Pd5ZnP in P63/m by ML-DFT-r2SCAN → optical absorption per unit volume of a small spherical particle in water between 400 and 700 nm 16.4 μm²/μm³
NiBaTeO6 in #174 by ML-DFT-r2SCAN → electron DOS mass mde 6.3 m_e